Machine-learning estimates, not calculations

formula, method, work per unit area to separate the interface into two free surfaces [J m-2]
GaN (10-10) (P6_3mc)/ZnV2O6 (001) (C2/m) stack, ML-predicted r2SCAN+rVV10, 1.2
SrSn (010) (Cmcm)/Pd3Sn (111) (Pm-3m) stack, ML-predicted r2SCAN+rVV10, 1.6